# A fitted model's guesses for materials that may not exist (not calculations)

crystal  functional  remark  interface separation energy [J/m2]
LiTl (111) [Pm-3m] covered by CdZnTe<sub>2</sub> (100) [P-4m2] [zincblende (110)]  ML-r2SCAN+rVV10  this method failed a lab check  0.8
Pnma AlO2H(100) on P42/mnm TiO2(100)  ML-r2SCAN+rVV10  this method failed a lab check  0.8
P-3m1 Nd2O2Se(0001) on P63mc BeO(10-10)  ML-r2SCAN+rVV10  this method failed a lab check  1.2
Cu<sub>2</sub>HgGeS<sub>4</sub> (110) [I-42m] covered by TaAs<sub>2</sub> (100) [C2/m]  ML-r2SCAN+rVV10  this method failed a lab check  1.3
ZrS<sub>2</sub> (0001) [P-3m1] covered by AlGaAs<sub>2</sub> (100) [P-4m2] [zincblende (110)]  ML-r2SCAN+rVV10  this method failed a lab check  0.2
IrF<sub>3</sub> (0001) [R-3c] covered by LaAsTe (101) [Pnma]  ML-r2SCAN+rVV10  this method failed a lab check  2.6
YCuO<sub>2</sub> (11-20) [P6<sub>3</sub>/mmc] covered by CdTe (110) [F-43m]  ML-r2SCAN+rVV10  this method failed a lab check  0.6
P-62m CaAgP(0001) on P-3m1 Pd3P2S8(0001), fit 2  ML-r2SCAN+rVV10  this method failed a lab check  0.7
SrY<sub>2</sub>O<sub>4</sub> (001) [Pnma] covered by WSi<sub>2</sub> (001) [I4/mmm]  ML-r2SCAN+rVV10  this method failed a lab check  1.7
P21/c La2Si2O7(011) on Fm-3m LuN(100)  ML-r2SCAN+rVV10  this method failed a lab check  1.0
Im-3m Na(110) on P63/mmc InGaO3(0001)  ML-r2SCAN+rVV10  this method failed a lab check  1.5
I4/m Nb4N5(001) on P42/mnm SnO2(100)  ML-r2SCAN+rVV10  this method failed a lab check  2.1
ZnSe (110) [F-43m] covered by PrHg (100) [Pm-3m]  ML-r2SCAN+rVV10  this method failed a lab check  1.9
AlInN<sub>2</sub> (100) [Pmc2<sub>1</sub>] [wurtzite (11-20)] covered by BaAgSb (10-12) [P6<sub>3</sub>/mmc]  ML-r2SCAN+rVV10  this method failed a lab check  1.3
ZrO<sub>2</sub> (111) [P2<sub>1</sub>/c] covered by Er (0001) [P6<sub>3</sub>/mmc]  ML-r2SCAN+rVV10  this method failed a lab check  2.3
HgCdTe<sub>2</sub> (100) [P-4m2] [zincblende (110)] covered by La<sub>2</sub>O<sub>2</sub>S (0001) [P-3m1]  ML-r2SCAN+rVV10  this method failed a lab check  0.3
BaCu<sub>4</sub>S<sub>3</sub> (021) [Cmcm] covered by Pt (110) [Fm-3m]  ML-r2SCAN+rVV10  this method failed a lab check  2.3
PrSeF (001) [P4/nmm] covered by BaMg<sub>2</sub>Sb<sub>2</sub> (0001) [P-3m1], lattice match 2  ML-r2SCAN+rVV10  this method failed a lab check  0.6
ZnSnAs<sub>2</sub> (110) [I-42d] covered by KBr (110) [Fm-3m], lattice match 2  ML-r2SCAN+rVV10  this method failed a lab check  0.4
Li<sub>2</sub>AgSb (100) [F-43m] covered by InP (100) [F-43m]  ML-r2SCAN+rVV10  this method failed a lab check  1.5
Si (100) [Fd-3m] covered by Ti<sub>3</sub>InN (100) [Pm-3m]  ML-r2SCAN+rVV10  this method failed a lab check  3.1
HfO<sub>2</sub> (100) [Pca2<sub>1</sub>] covered by NbRu (101) [P4/mmm]  ML-r2SCAN+rVV10  this method failed a lab check  2.5
Ti<sub>2</sub>GaC (0001) [P6<sub>3</sub>/mmc] covered by PtSe<sub>2</sub> (0001) [P-3m1]  ML-r2SCAN+rVV10  this method failed a lab check  3.0
ZrC (100) [Fm-3m] covered by NiAl (110) [Pm-3m]  ML-r2SCAN+rVV10  this method failed a lab check  2.4
InS (100) [Pnnm] covered by LaYO<sub>3</sub> (001) [Pnma]  ML-r2SCAN+rVV10  this method failed a lab check  0.9
BaMgF<sub>4</sub> (010) [Cmc2<sub>1</sub>] covered by LuS (100) [Fm-3m]  ML-r2SCAN+rVV10  this method failed a lab check  0.6
R3m MoS2(0001) on P42/mnm ZnF2(101)  ML-r2SCAN+rVV10  this method failed a lab check  0.3
MoSe<sub>2</sub> (0001) [P6<sub>3</sub>/mmc] covered by Ag (110) [Fm-3m]  ML-r2SCAN+rVV10  this method failed a lab check  0.8
I4/mcm Ba3SiO5(001) on F-43m GaAs(100)  ML-r2SCAN+rVV10  this method failed a lab check  1.3
RbN<sub>3</sub> (001) [I4/mcm] covered by CdTe (110) [F-43m]  ML-r2SCAN+rVV10  this method failed a lab check  0.3
ThO<sub>2</sub> (111) [Fm-3m] covered by Rb<sub>2</sub>Se (110) [Fm-3m]  ML-r2SCAN+rVV10  this method failed a lab check  0.4
Fd-3m SrPd2(110) on Cmcm HfGe2(010)  ML-r2SCAN+rVV10  this method failed a lab check  2.9